Calculated results with some random noise added

When a nearest-neighbor pair of Li replacing a Ga atom and a C atom occupying an O site in beta-Ga2O3 is calculated with approximate HSE06 (remark: C_O–Li_Ga(+4) has rearranged away from the named sites), the binding energy (positive if they attract) (C_O(+4) + Li_Ga(0) → C_O–Li_Ga(+4)) is 7.62 eV.